Machine-learning estimates, not calculations

cubic LuRh2(111)/trigonal HfSe2(0001) stack by ML-r2SCAN+rVV10 (remark: this method failed a lab check: work of separation) -> interfacial work of separation 1.31 J/m2
Fm-3m Rh2P(110) on P63/mmc Mg(0001) by ML-r2SCAN+rVV10 -> interfacial work of separation 2.7 J/m2
orthorhombic Cu2GeTe3(010)/tetragonal ZrAl3(101) stack by ML-r2SCAN+rVV10 -> interfacial work of separation 1.61 J/m2
Ir(111) on LaAlO3(10−10) (rhombohedral perovskite structure) by ML-r2SCAN+rVV10 (remark: this method failed a lab check: a work of adhesion's change between two substrates) -> interfacial work of separation 1.27 J/m2
hexagonal Ru(10-11)/cubic NaCl(100) stack by ML-r2SCAN+rVV10 (remark: this method failed a lab check: work of separation) -> interfacial work of separation 0.52 J/m2
face-centered cubic Pt(111)/cubic ScPt3(110) stack by ML-r2SCAN+rVV10 -> interfacial work of separation 3.98 J/m2
Cmcm TiSi2(021) on Fd-3m LaPt2(110) by ML-r2SCAN+rVV10 -> interfacial work of separation 3.25 J/m2
C49 HfGe2(001)/hexagonal SrCuAs(10-10) stack by ML-r2SCAN+rVV10 (remark: this method failed a lab check: work of separation) -> interfacial work of separation 1.34 J/m2
tetragonal NbPd3(001)/hexagonal Pt2Si3(0001) stack by ML-r2SCAN+rVV10 -> interfacial work of separation 3.73 J/m2
hexagonal Co(10-10)/cubic Co2MnSi(111) stack by ML-r2SCAN+rVV10 -> interfacial work of separation 4.49 J/m2
tetragonal Mo2B(101)/chalcopyrite CaGeN2(001) stack by ML-r2SCAN+rVV10 (remark: this method failed a lab check: work of separation) -> interfacial work of separation 2.98 J/m2
tetragonal AgGaSe2(101)/2H delafossite AgAlO2(10-10) stack by ML-r2SCAN+rVV10 -> interfacial work of separation 0.75 J/m2
Fm-3m Pd(110) on P63mc ZnS(10-10) by ML-r2SCAN+rVV10 (remark: this method failed a lab check: work of separation) -> interfacial work of separation 1.75 J/m2
orthorhombic Ru2Si(100)/TaN(10-10) [P-6m2] stack by ML-r2SCAN+rVV10 -> interfacial work of separation 3.09 J/m2
Im-3m Na(110) on I4/mmm Bi2O2Te(103) by ML-r2SCAN+rVV10 (remark: this method failed a lab check: work of separation) -> interfacial work of separation 0.92 J/m2
cubic YB6(110)/tetragonal Nb5Se4(110) stack by ML-r2SCAN+rVV10 -> interfacial work of separation 1.33 J/m2
tetragonal MnAl(001)/tetragonal TaO2(100) stack by ML-r2SCAN+rVV10 -> interfacial work of separation 2.3 J/m2
trirutile-type Bi2MgO6(100)/rhombohedral B(01-12) stack by ML-r2SCAN+rVV10 -> interfacial work of separation 4.78 J/m2
P-3m1 Ge2Sb2Te5(0001) on Fm-3m ZrO2(111) by ML-r2SCAN+rVV10 -> interfacial work of separation 0.32 J/m2
P63/mmc Ta3AlC2(0001) on P-31m BaSb2O6(10-11) by ML-r2SCAN+rVV10 (remark: this method failed a lab check: work of separation) -> interfacial work of separation 3.21 J/m2
tetragonal TiH2(101)/rhombohedral Ti5Al2C3(0001) stack by ML-r2SCAN+rVV10 -> interfacial work of separation 3.87 J/m2
orthorhombic CrB(021)/hexagonal YSi2(10-11) stack by ML-r2SCAN+rVV10 -> interfacial work of separation 3.67 J/m2
δ-TaNi3(010)/hexagonal WC(10-10) stack by ML-r2SCAN+rVV10 -> interfacial work of separation 4.88 J/m2
orthorhombic Cr3C2(001)/body-centered cubic Nb(110) stack by ML-r2SCAN+rVV10 -> interfacial work of separation 5.25 J/m2